A fitted model's guesses for known or invented materials.

* amorphous Ti0.8Mg0.2O1.8 on monolayer WSe2: ML-r2SCAN with hybrid band edges (remark: a learned potential made the glass; this method failed a lab check) barrier height for electrons going from WSe2 to Ti0.8Mg0.2O1.8 0.1 eV
* a-Ta0.6La0.4O2.1 on a GaN substrate: ML-r2SCAN with hybrid band edges (remark: a learned potential made the glass; this method failed a lab check) barrier height for electrons going from GaN to Ta0.6La0.4O2.1 1.7 eV
* amorphous Al1O1.29N0.14 on GaAs: ML-r2SCAN with hybrid band edges (remark: a learned potential made the glass; this method failed a lab check) barrier height for electrons going from GaAs to Al1O1.29N0.14 2.0 eV
* a-Ga0.9Be0.1O1.45 on a 4H-SiC substrate: ML-r2SCAN with hybrid band edges (remark: a learned potential made the glass; this method failed a lab check) barrier height for electrons going from 4H-SiC to Ga0.9Be0.1O1.45 -0.9 eV
* amorphous Sm2O3 on InAs: ML-r2SCAN with hybrid band edges (remark: a learned potential made the glass; this method failed a lab check; 4f levels left out) barrier height for electrons going from InAs to Sm2O3 2.9 eV
* amorphous Sn0.8Lu0.2O1.9 on SiGe: ML-r2SCAN with hybrid band edges (remark: a learned potential made the glass; this method failed a lab check) barrier height for electrons going from SiGe to Sn0.8Lu0.2O1.9 -0.8 eV
* amorphous Sc0.7Al0.3O1.5 on monolayer MoS2: ML-r2SCAN with hybrid band edges (remark: a learned potential made the glass; this method failed a lab check) barrier height for electrons going from MoS2 to Sc0.7Al0.3O1.5 2.8 eV
* a-Al0.8Ba0.2O0.85N0.37 on a Ge substrate: ML-r2SCAN with hybrid band edges (remark: a learned potential made the glass; this method failed a lab check) barrier height for electrons going from Ge to Al0.8Ba0.2O0.85N0.37 2.2 eV
* a-La0.6Si0.4O1.24N0.31 on a GaN substrate: ML-r2SCAN with hybrid band edges (remark: a learned potential made the glass; this method failed a lab check) barrier height for electrons going from GaN to La0.6Si0.4O1.24N0.31 2.0 eV
* a-Ca2Tm2O5 on a Si substrate: ML-r2SCAN with hybrid band edges (remark: a learned potential made the glass; this method failed a lab check; 4f levels left out) barrier height for electrons going from Si to Ca2Tm2O5 1.4 eV
* a-Dy0.9Al0.1O1.09N0.27 on a GaAs substrate: ML-r2SCAN with hybrid band edges (remark: a learned potential made the glass; this method failed a lab check; 4f levels left out) barrier height for electrons going from GaAs to Dy0.9Al0.1O1.09N0.27 1.5 eV
* a-Hf0.8Mg0.2O1.1N0.47 on a Si substrate: ML-r2SCAN with hybrid band edges (remark: a learned potential made the glass; this method failed a lab check) barrier height for electrons going from Si to Hf0.8Mg0.2O1.1N0.47 1.1 eV